Approximate values from a learned model for possibly hypothetical materials (not first-principles results):

tetragonal Ba3In2O6 (001)/cubic InP (111)B interface by ML-r2SCAN+rVV10 with HSE06 band edges => valence-band edge of the film above that of the substrate -1.42 eV
Pb3Y gate electrode on Al2O3 by ML-r²SCAN (remark: a learned potential made the glass; this method failed a lab check) => effective gate work function φ_m,eff 3.78 eV
ordered Rb0.2Na0.8Br [P-4m2, #115] by ML-r2SCAN+rVV10 => formation enthalpy -1.79 eV per atom
La4Sm2Sn3Se6S9 [Cc] by ML-r2SCAN+rVV10 => rigidity modulus 28.4 GPa
CsYMgS3 (cesium yttrium magnesium sulfide) [Cmcm, #63] by ML-r2SCAN+rVV10 => CBM effective mass 0.72 m₀
HfAlGeO6 [C2/m] by ML-r2SCAN+U+rVV10 => predicted band gap 0.34 eV
glassy Al5Sb58Se37 (at.%) by ML-r2SCAN with HSE06's shift (remark: a learned potential made the glass; this method failed a lab check) => predicted E_Tauc 0.53 eV
Sr5PoSe5S [Pbcn, #60], temperature: 300 by ML-r²SCAN => r2SCAN-BTE orientationally averaged lattice thermal conductivity at 300 K in the isotopically pure limit 1.98 W/(m·K)
amorphous Al59Te20Hf15Bi6 oxide by ML-r2SCAN+rVV10 (remark: a learned potential made the glass) => E 111 GPa
amorphous Pd47W37La16 oxide by ML-r²SCAN (remark: a learned potential made the glass) => total dielectric constant (electronic + ionic) 14.6
Zr7SiO16 [P1, #1], (10-1) face, from the bulk band edges by ML-r²SCAN => ionization potential (IP) 6.57 eV
glassy Ti0.54Hf0.3B0.16O0.98N0.627 by ML-r²SCAN (remark: a learned potential made the glass) => total dielectric constant (electronic + ionic) 25.8